Estimates for ideal, clean interfaces

With ML-predicted r²SCAN+rVV10, we obtain for orthorhombic SrNb6O16(010) grown on tetragonal Tb2O2Te(102) a work of separation of 1.72 J/m². With ML-predicted r²SCAN+rVV10, we obtain for orthorhombic antiperovskite Ba3GeO(010) grown on tetragonal BaO2(001) a work of separation of 0.75 J/m². With ML-predicted r²SCAN+rVV10, we obtain for tetragonal MoSi2(110) grown on fcc Al(111) a work of separation of 2.52 J/m². With ML-predicted r²SCAN+rVV10, we obtain for cubic YPt3(110) grown on hexagonal Zr(0001) a work of separation of 5.62 J/m². Calculations on cubic Ir(100) grown on α-Ti3SiC2(0001) with ML-predicted r²SCAN+rVV10 yield a work of separation of 6.89 J/m². Calculations on bcc Mo(110) grown on orthorhombic YFeO3(100) with ML-predicted r²SCAN+rVV10 (remark: this method failed a lab check: work of separation) yield a work of separation of 2.63 J/m². With ML-predicted r²SCAN+rVV10, we obtain for trigonal CaI2(0001) grown on cubic ZnSe(111)B a work of separation of 0.22 J/m². With ML-predicted r²SCAN+rVV10, we obtain for orthorhombic Cr3C2(100) grown on cubic ScPd3(100) a work of separation of 3.83 J/m². Calculations on marcasite-type CuSe2(101) grown on PbFCl-type BaHBr(001) with ML-predicted r²SCAN+rVV10 (remark: this method failed a lab check: work of separation) yield a work of separation of 0.45 J/m². Calculations on I4/mmm Pt2Si(100) on P4/mmm MnGa(001) with ML-predicted r²SCAN+rVV10 yield a work of separation of 3.66 J/m². Calculations on pyrite-type PdAs2(100) grown on PbFCl-type CaHBr(001) with ML-predicted r²SCAN+rVV10 (remark: this method failed a lab check: work of separation) yield a work of separation of 0.23 J/m². With ML-predicted r²SCAN+rVV10, we obtain for P4/mmm CuAu(101) on P63/mmc Hf(0001) a work of separation of 3.98 J/m².